All values below are estimates from a machine-learned model of what the named method would give, not calculations or measurements. Some random noise has been added.

For Au occupying one Ge site and Sn on the Ge sublattice on neighbouring sites in SiGe, ordered as zinc blende (the real alloy is random), the neutral-pair binding energy (positive when the pair is more stable than its separate neutral parts) at the ML-estimated HSE06 level of theory is 0.3 eV.
Modelling the Ag(001)/anti-anatase-type Mo2N(001) interface with 2.8 atoms of B per square nanometre (remark: not checked against measurements) with ML-estimated r2SCAN, one finds that the relaxed interfacial work of separation is 1.4 J/m2.
[ML-estimated HSE06] The binding energy (neutral pair relative to its separate neutral parts, positive if bound) for a complex of Mg at a site normally held by Ge and substitutional Fe at nearest-neighbour separation in Ge (Fd-3m) is 0.8 eV.
In the ML-estimated HSE06 description of C occupying one Sr site paired with interstitial N at nearest-neighbour distance in SrTiO3, the pairing energy (isolated neutral defects minus neutral pair, positive if bound) is 4.95 eV.
The ML-estimated HSE06 functional places the neutral-pair binding energy (positive when the pair is more stable than its separate neutral parts) for the nearest-neighbour configuration of Ru occupying one Sc site and H occupying one O site in bixbyite Sc2O3 at about 0.74 eV.
Within the ML-estimated HSE06 approximation, the total association energy (energy released when the vacancy and all dopants come together, all species neutral) for a monovacancy with one Sn and two In substituted in its first shell in Si takes the value about 4.3 eV.
ML-estimated HSE06 puts the trapping energy (energy released when the neutral cluster binds one more neutral interstitial) for the C_i defect attached to the In3V complex in Si (Fd-3m) at 3.7 eV.
System: an extra O atom between lattice sites located at the SiGe(110)/ZrSi2 boundary (remark: an idealized interface); functional: ML-estimated r2SCAN; interfacial dopant segregation energy: about -1.74 eV.
In this work, the pair dissociation energy (energy needed to split the neutral pair into isolated neutral defects) for the nearest-neighbour pair of interstitial N and Zn substituting for Ga in wurtzite GaN at the ML-estimated HSE06 level is 1.96 eV.
Checked the ML-estimated r2SCAN best-site segregation energy for As on the Si sublattice placed at the Cu (fcc)-on-SiGe(110) interface (remark: an idealized interface) and got about -1.02 eV.
Question: For Zn at an interstitial site paired with Sc on the C sublattice at nearest-neighbour distance in C, what is the defect-pair binding energy (all species neutral, positive for attraction) in ML-estimated HSE06? Answer: about 6.8 eV.
Property: pairwise binding energy; system: a single Nb interstitial paired with one Cl atom in place of a host N atom at nearest-neighbour distance in AlN (remark: all defects neutral); ML-estimated HSE06 value: 0.1 eV.
Going by ML-estimated r2SCAN+rVV10, the work of separation for Ag(001) on V-ended SrVO3(001) (cubic perovskite structure) with 3/4 ML of S where the two meet (remark: this method has passed no lab check, and failed one on pairs that react) should be 1.0 J/m².
